Machine-learning estimates, not calculations

Task: estimate the surrogate HSE06 result for Si on O's site next to interstitial Li in monoclinic HfO2 (remark: shallow levels aren't counted).
Answer: CBM-referenced depth of ε(+7/+5) 3.92 eV

Q: What does ML-HSE06 give for a single C atom replacing Si as a nearest neighbour of substitutional Sn on the C site in 4H-SiC (P63mc)?
A: The binding energy of the pair in charge state +2 is 2.3 eV.